In0.625Ga0.375As0.3125Sb0.6875/AlAs0.375Sb0.625 on AlSb(001) by ML-HSE06 + SOC (remark: this method failed a lab check) => band offset VBM(first layer) − VBM(second layer) 0.42 eV
interface of Zn0.6875Mg0.3125O with Ga0.875Al0.125N, coherently strained to (10−10)-oriented ZnO by ML-HSE06 + SOC (remark: this method failed a lab check) => band offset VBM(first layer) − VBM(second layer) -0.20 eV
Al0.5Ga0.5As0.6875Sb0.3125/In0.625Al0.25Ga0.125As0.5625Sb0.4375 on GaSb(001) by ML-HSE06 + SOC (remark: this method failed a lab check) => band offset VBM(first layer) − VBM(second layer) 0.02 eV
interface of Ge0.3125Si0.6875 with Ge0.21875Si0.78125, coherently strained to (110)-oriented Ge by ML-HSE06 + SOC (remark: this method failed a lab check) => band offset VBM(first layer) − VBM(second layer) 0.05 eV
In0.375Ga0.625P0.5Sb0.5/AlAs0.3125Sb0.6875 on ZnSe0.3125Te0.6875(110) by ML-HSE06 + SOC (remark: this method failed a lab check) => band offset VBM(first layer) − VBM(second layer) 0.12 eV
interface of Al0.25Ga0.75P0.1875Sb0.8125 with InAs, coherently strained to (001)-oriented InAs by ML-HSE06 + SOC (remark: this method failed a lab check) => band offset VBM(first layer) − VBM(second layer) 0.43 eV
In0.1875Ga0.8125As0.625Sb0.375/Al0.3125Ga0.6875As0.75Sb0.25 on GaAs(001) by ML-HSE06 + SOC (remark: this method failed a lab check) => band offset VBM(first layer) − VBM(second layer) 0.39 eV
interface of In0.1875Al0.125Ga0.6875As with Al0.5625In0.4375As, coherently strained to (001)-oriented InP by ML-HSE06 + SOC (remark: this method failed a lab check) => band offset VBM(first layer) − VBM(second layer) 0.34 eV
interface of In0.75Al0.25As0.375Sb0.625 with AlSb, coherently strained to (001)-oriented GaSb by ML-HSE06 + SOC (remark: this method failed a lab check) => band offset VBM(first layer) − VBM(second layer) 0.25 eV
interface of GaSb with Mg0.6875Hg0.3125Se, coherently strained to (001)-oriented GaSb by ML-HSE06 + SOC (remark: this method failed a lab check) => band offset VBM(first layer) − VBM(second layer) 1.60 eV
Hg0.375Zn0.625S/In0.3125Ga0.6875As on Hg0.1875Cd0.8125S(001) by ML-HSE06 + SOC (remark: this method failed a lab check) => band offset VBM(first layer) − VBM(second layer) -0.89 eV
interface of In0.625Ga0.375As0.375P0.625 with In0.5Al0.3125Ga0.1875As, coherently strained to (110)-oriented GaSb by ML-HSE06 + SOC (remark: this method failed a lab check) => band offset VBM(first layer) − VBM(second layer) 0.00 eV